## Td-WTe2 contact to ML BiOBr
ML-r²SCAN+rVV10 results
rigid work of separation: 0.21 J/m²

## NiSi2(111) contact to ML antimonene
ML-r²SCAN+rVV10 results
rigid work of separation: 0.79 J/m²

## monolayer PtTe2 on PtTe
ML-r²SCAN+rVV10 results
rigid work of separation: 0.45 J/m²

## Zn(10-10) contact to ML GaS
ML-r²SCAN+rVV10 results
rigid work of separation: 0.31 J/m²

## monolayer Bi2Se3 on Pb(111)
ML-r²SCAN+rVV10 results
rigid work of separation: 0.45 J/m²

## monolayer GeSe on Ag(100)
ML-r²SCAN+rVV10 results
rigid work of separation: 0.91 J/m²

## Ru(10-11) contact to ML SnS2
ML-r²SCAN+rVV10 results
rigid work of separation: 7.18 J/m²

## Cu(100) contact to ML WS2
ML-r²SCAN+rVV10 results
rigid work of separation: 0.95 J/m²

## ZrSiSe contact to ML phosphorene
ML-r²SCAN+rVV10 results
rigid work of separation: 0.30 J/m²

## Cu(111) contact to ML α-In2Se3 (octahedral In down)
ML-r²SCAN+rVV10 results
rigid work of separation: 1.25 J/m²

## Mg(10-10) contact to ML GaS
ML-r²SCAN+rVV10 results
rigid work of separation: 0.28 J/m²

## Fe(110) contact to ML ZrNCl
ML-r²SCAN+rVV10 results
rigid work of separation: 0.44 J/m²

## Ca2N contact to ML Sb2Te3
ML-r²SCAN+rVV10 results
rigid work of separation: 2.02 J/m²

## Al(111) contact to ML GeS
ML-r²SCAN+rVV10 results
rigid work of separation: 0.58 J/m²

## Al(100) contact to ML MoSi2N4
ML-r²SCAN+rVV10 results
rigid work of separation: 0.30 J/m²

## monolayer phosphorene on Sc(10-10)
ML-r²SCAN+rVV10 results
rigid work of separation: 5.65 J/m²

## NiTe2 contact to ML GaS
ML-r²SCAN+rVV10 results
rigid work of separation: 0.24 J/m²

## monolayer ZrS2 on Ir(110)
ML-r²SCAN+rVV10 results
rigid work of separation: 2.36 J/m²

## IrO2(110) contact to ML antimonene
ML-r²SCAN+rVV10 results
rigid work of separation: 2.43 J/m²

## NiSi2(111) contact to ML α-In2Se3 (octahedral In down)
ML-r²SCAN+rVV10 results
rigid work of separation: 0.80 J/m²

## ZrSiSe contact to ML HfS2
ML-r²SCAN+rVV10 results
rigid work of separation: 0.25 J/m²

## monolayer ZrS3 on Nb2CS2
ML-r²SCAN+rVV10 results
rigid work of separation: 0.29 J/m²

## Al(110) contact to ML SnS
ML-r²SCAN+rVV10 results
rigid work of separation: 0.94 J/m²